Q: What does ML-DFT-r2SCAN give for Pt<sub>2</sub>Ca<sub>3</sub>Ge<sub>4</sub> (C2/m)?
A: The elastic stiffness C44 is 40.5 GPa.